About these data: all values are estimated by a machine-learned model of the named method and are neither calculated nor measured. Some random noise has been added.

The trapping energy (energy released when the neutral cluster binds one more neutral interstitial) for the complex formed when vanadium at an interstitial site joins a vacancy decorated with four Se on adjacent substitutional sites in silicon, according to estimated HSE06, is 0.05 eV.
In this work, the neutral-pair binding energy for C on the P sublattice paired with Ba on the Ga sublattice at nearest-neighbour distance in zinc-blende GaP at the estimated HSE06 level is about 0.7 eV.
System: the In(101)-on-Mo-ended CuAl2-type Mo2B(001) interface carrying 6.5e14 S atoms per square centimetre (remark: not checked against measurements); functional: estimated r2SCAN; work of separation: about 0.6 J/m².
For the film-substrate work of separation (including relaxation, with the impurity remaining on the surface where it is more stable) of a layer of Sn(100) on a substrate of lithium niobate-type LiNbO3(11-20) with 2.4 atoms of S per square nanometre sandwiched between them (remark: not checked against measurements), estimated r2SCAN yields 0.1 J/m2.
If you need the relaxed separation energy per unit area for Mo(110) deposited over 9.2 atoms/nm² of Cl on rock salt-type TiN(110) (remark: not checked against measurements), estimated r2SCAN gives 1.2 J/m2.
Estimated r2SCAN interface segregation energy for the Zr_i defect at an interface site in the V/Si(110) stack (remark: an idealized interface): -3.1 eV.
The table lists the estimated HSE06 neutral-pair binding energy for substitutional Cu on the B site immediately neighbouring Sb at a site normally held by N in bulk hexagonal BN as about 3.9 eV.
With exchange and correlation described by estimated HSE06, the pair binding energy for the first-neighbour pair formed by a single Ni interstitial and Nb occupying one Ge site in GeO2 (P42/mnm) (remark: all defects neutral) is 0.57 eV.
For reference, the estimated r2SCAN interfacial work of separation (both surfaces relaxed, impurity retained by the one that binds it more strongly) for the interface between TiN(001) and Pd2Si(11-21) (Fe2P structure) containing 7.5 atoms of Cl per square nanometre (remark: not checked against measurements) is 0.58 J/m2.
If you need the binding energy (separated minus paired, all defects neutral) for the nearest-neighbour pair of Na on the Si sublattice and interstitial Zn in SiGe, ordered as zinc blende (the real alloy is random), estimated HSE06 gives 4.10 eV.
Result for the 1NN complex of the Bi_O substitutional defect with Si at a site normally held by La in rhombohedral LaAlO3, estimated HSE06 level, binding energy (drop in energy from two distant neutral defects to one neutral pair): 7.2 eV.
In estimated HSE06, the neutral-pair binding energy associated with SiGe, ordered as zinc blende (the real alloy is random) with the B_Si substitutional defect sitting right next to the O interstitial is about 0.41 eV.
Entry for one B atom in an interstitial position at the plane of contact between Lu5Si3 and Ge(001) (remark: an idealized interface): estimated r2SCAN segregation energy (best interface site versus semiconductor bulk, negative values favour pile-up) = about -3.5 eV.
For a system consisting of the C-on-O substitution and a single W atom replacing Y in adjacent positions in the bixbyite Y2O3 lattice, the estimated HSE06 pair binding strength (energy by which the neutral pair lies below its separate neutral constituents) is 3.21 eV.
For Pt occupying one Ge site and Se occupying one Si site side by side in SiGe, the estimated HSE06 binding energy (cost of moving the two defects far apart, all species neutral) is 2.1 eV.
Entry for a complex of the Ta interstitial and Li on the La sublattice at nearest-neighbour separation in LaAlO3: estimated HSE06 binding energy (neutral pair relative to its separate neutral parts, positive if bound) = about 9.3 eV.
The estimated HSE06 data give the pair binding strength (energy by which the neutral pair lies below its separate neutral constituents) for Ag at a site normally held by Ge adjacent to the Zn_i defect in germanium as about 1.6 eV.
According to estimated HSE06, the pair stabilization energy (energy saved by combining two neutral defects into a neutral complex) for the first-neighbour pair formed by interstitial Zn and a single Ti interstitial in Ge equals 0.8 eV.
